Estimates for ideal, clean interfaces

Calculations on ScB₂ (112̄0) grown on DyCl₃ (010) with ML-estimated r2SCAN+rVV10 (remark: this method failed a lab check: work of separation) yield an ideal work of separation of 0.81 J/m2.
With ML-estimated r2SCAN+rVV10, we obtain for Er (101̄1) grown on ScB₂ (112̄0) an ideal work of separation of 3.41 J/m2.
Calculations on Fm-3m Pt(111) on Pnma BaBr2(001) with ML-estimated r2SCAN+rVV10 (remark: this method failed a lab check: work of separation) yield an ideal work of separation of 0.82 J/m2.
Calculations on Im-3m Na(111) on P42/mnm TaO2(100) with ML-estimated r2SCAN+rVV10 yield an ideal work of separation of 1.05 J/m2.
Calculations on HfH₂ (101) grown on tetragonal BaTiO₃ (100) with ML-estimated r2SCAN+rVV10 (remark: this method failed a lab check: work of separation) yield an ideal work of separation of 2.03 J/m2.
With ML-estimated r2SCAN+rVV10, we obtain for TaSi₂ (101̄1) grown on VB₂ (101̄1) an ideal work of separation of 3 J/m2.
With ML-estimated r2SCAN+rVV10, we obtain for NbGe₂ (101̄1) grown on As₂Te₃ (100) (remark: this method failed a lab check: work of separation) an ideal work of separation of 0.79 J/m2.
With ML-estimated r2SCAN+rVV10, we obtain for Pa (101) grown on trigonal La₂O₃ (0001) (remark: this method failed a lab check: work of separation) an ideal work of separation of 2.12 J/m2.
With ML-estimated r2SCAN+rVV10, we obtain for Pm-3m NbO(100) on I4/mmm Rb2HgO2(001) (remark: this method failed a lab check: work of separation) an ideal work of separation of 1.63 J/m2.
Calculations on LaPt₂ (110) grown on NiAl (110) with ML-estimated r2SCAN+rVV10 yield an ideal work of separation of 3.03 J/m2.
With ML-estimated r2SCAN+rVV10, we obtain for CoSn (202̄1) grown on K₂SnCl₆ (100) (remark: this method failed a lab check: work of separation) an ideal work of separation of 0.36 J/m2.
With ML-estimated r2SCAN+rVV10, we obtain for FeGa₃ (111) grown on MoSe₂ (0001) an ideal work of separation of 0.67 J/m2.
With ML-estimated r2SCAN+rVV10, we obtain for Ni₃Ge (111) grown on SnSe₂ (0001) (remark: this method failed a lab check: work of separation) an ideal work of separation of 1.47 J/m2.
Calculations on LaPt₂ (100) grown on GaP (110) with ML-estimated r2SCAN+rVV10 (remark: this method failed a lab check: work of separation) yield an ideal work of separation of 1.92 J/m2.
With ML-estimated r2SCAN+rVV10, we obtain for PbO (100) grown on K₂SO₄ (001) an ideal work of separation of 0.26 J/m2.
With ML-estimated r2SCAN+rVV10, we obtain for I4/mcm Ni2B(110) on Pm-3n W(100) an ideal work of separation of 5.5 J/m2.
Calculations on Mg₃P₂O₈ (011) grown on AlN (112̄0) with ML-estimated r2SCAN+rVV10 yield an ideal work of separation of 0.99 J/m2.
Calculations on CoSn₂ (110) grown on K₂HgO₂ (001) with ML-estimated r2SCAN+rVV10 (remark: this method failed a lab check: work of separation) yield an ideal work of separation of 0.34 J/m2.
With ML-estimated r2SCAN+rVV10, we obtain for Cu₃Au (100) grown on LiBr (110) (remark: this method failed a lab check: work of separation) an ideal work of separation of 0.65 J/m2.
Calculations on C2/m MgMoO4(110) on Pnma BaI2(001) with ML-estimated r2SCAN+rVV10 yield an ideal work of separation of 0.3 J/m2.
Calculations on Ccce AuSn4(110) on Fm-3m Tl2PtCl6(110) with ML-estimated r2SCAN+rVV10 (remark: this method failed a lab check: work of separation) yield an ideal work of separation of 0.47 J/m2.
Calculations on TbZn (100) grown on Co₂MnGe (100) with ML-estimated r2SCAN+rVV10 yield an ideal work of separation of 3.98 J/m2.
With ML-estimated r2SCAN+rVV10, we obtain for PtSi (101) grown on CdBr₂ (0001) [4H polytype] (remark: this method failed a lab check: work of separation) an ideal work of separation of 0.32 J/m2.
Calculations on Pm-3m YPd3(111) on Fd-3m ZnCr2O4(111) with ML-estimated r2SCAN+rVV10 (remark: this method failed a lab check: work of separation) yield an ideal work of separation of 2.33 J/m2.